Learned estimates of DFT results (not simulated directly):

Task: estimate the ML-r2SCAN+rVV10 result for a-Nb–Te–Se (17 at.% Nb, 72 at.% Te and 11 at.% Se) (remark: a learned potential made the glass).
Answer: elastic modulus (E) 22 GPa

Task: estimate the ML-r2SCAN+rVV10 result for a-Ag–As–Sb–Te (4 at.% Ag, 65 at.% As, 10 at.% Sb and 21 at.% Te) (remark: a learned potential made the glass).
Answer: elastic modulus (E) 29 GPa

Task: estimate the ML-r2SCAN+rVV10 result for a-In–Ge–Se (12 at.% In, 11 at.% Ge and 77 at.% Se) (remark: a learned potential made the glass).
Answer: elastic modulus (E) 18 GPa

Task: estimate the ML-r2SCAN meta-GGA result for Fe–Hf–Ta–Si metallic glass (73 at.% Fe, 12 at.% Hf, 7 at.% Ta and 8 at.% Si) (remark: a learned potential made the glass; the modulus is about 15% above a fully relaxed glass's).
Answer: elastic modulus (E) 141 GPa

Task: estimate the ML-r2SCAN+rVV10 result for amorphous Si68Ti19B13 oxynitride with 47% N (remark: a learned potential made the glass).
Answer: elastic modulus (E) 132 GPa

Q: What does ML-r2SCAN+rVV10 give for amorphous magnesium silicon oxide (Si/(Mg+Si) = 0.09) (remark: a learned potential made the glass)?
A: The elastic modulus (E) is 122 GPa.

Q: What does ML-r2SCAN+rVV10 give for a-Si–Te–Se (46 at.% Si, 36 at.% Te and 18 at.% Se) (remark: a learned potential made the glass)?
A: The elastic modulus (E) is 25 GPa.

Q: What does ML-r2SCAN meta-GGA give for Co–Pb–B metallic glass (70 at.% Co, 2 at.% Pb and 28 at.% B) (remark: a learned potential made the glass; the modulus is about 15% above a fully relaxed glass's)?
A: The elastic modulus (E) is 185 GPa.

Task: estimate the ML-r2SCAN+rVV10 result for a-Ga–Ge–Si–Sb (39 at.% Ga, 35 at.% Ge, 11 at.% Si and 15 at.% Sb) (remark: a learned potential made the glass).
Answer: elastic modulus (E) 73 GPa

Task: estimate the ML-r2SCAN+rVV10 result for a-Zn–Ge–Se (29 at.% Zn, 14 at.% Ge and 57 at.% Se) (remark: a learned potential made the glass).
Answer: elastic modulus (E) 30 GPa

Q: What does ML-r2SCAN+rVV10 give for a-Ge–Sb–Te–S (32 at.% Ge, 25 at.% Sb, 37 at.% Te and 6 at.% S) (remark: a learned potential made the glass)?
A: The elastic modulus (E) is 28 GPa.

Task: estimate the ML-r2SCAN+rVV10 result for a-Si–As–Se (3 at.% Si, 44 at.% As and 53 at.% Se) (remark: a learned potential made the glass).
Answer: elastic modulus (E) 15 GPa

Task: estimate the ML-r2SCAN meta-GGA result for amorphous Co69B23Ta8 (remark: a learned potential made the glass; the modulus is about 15% above a fully relaxed glass's).
Answer: elastic modulus (E) 196 GPa

Task: estimate the ML-r2SCAN+rVV10 result for amorphous Au94Al6 oxide (remark: a learned potential made the glass).
Answer: elastic modulus (E) 59 GPa

Task: estimate the ML-r2SCAN+rVV10 result for a-TaAlTiLaOx (Ta:Al:Ti:La = 69:21:6:4) (remark: a learned potential made the glass).
Answer: elastic modulus (E) 95 GPa

Q: What does ML-r2SCAN+rVV10 give for a-Ge–Te–Se–S (5 at.% Ge, 7 at.% Te, 3 at.% Se and 85 at.% S) (remark: a learned potential made the glass)?
A: The elastic modulus (E) is 11 GPa.

Task: estimate the ML-r2SCAN+rVV10 result for a-In–Ge–Te–Se (13 at.% In, 47 at.% Ge, 30 at.% Te and 10 at.% Se) (remark: a learned potential made the glass).
Answer: elastic modulus (E) 39 GPa

Q: What does ML-r2SCAN+rVV10 give for a-BSiTiZnOx (B:Si:Ti:Zn = 52:30:13:5) (remark: a learned potential made the glass)?
A: The elastic modulus (E) is 42 GPa.

Q: What does ML-r2SCAN+rVV10 give for a-InZnSiOx (In:Zn:Si = 71:17:12) (remark: a learned potential made the glass)?
A: The elastic modulus (E) is 101 GPa.

Q: What does ML-r2SCAN+rVV10 give for a-BAlSiLuOx (B:Al:Si:Lu = 42:29:19:10) (remark: a learned potential made the glass)?
A: The elastic modulus (E) is 69 GPa.

Q: What does ML-r2SCAN+rVV10 give for a-TaBiAlOx (Ta:Bi:Al = 58:33:9) (remark: a learned potential made the glass)?
A: The elastic modulus (E) is 75 GPa.

Task: estimate the ML-r2SCAN+rVV10 result for a-HfBaOx (Hf:Ba = 74:26) (remark: a learned potential made the glass).
Answer: elastic modulus (E) 97 GPa

Task: estimate the ML-r2SCAN meta-GGA result for Fe–Ti–P metallic glass (61 at.% Fe, 14 at.% Ti and 25 at.% P) (remark: a learned potential made the glass; the modulus is about 15% above a fully relaxed glass's).
Answer: elastic modulus (E) 149 GPa

Q: What does ML-r2SCAN+rVV10 give for a-ZnSiLaOx (Zn:Si:La = 51:39:10) (remark: a learned potential made the glass)?
A: The elastic modulus (E) is 79 GPa.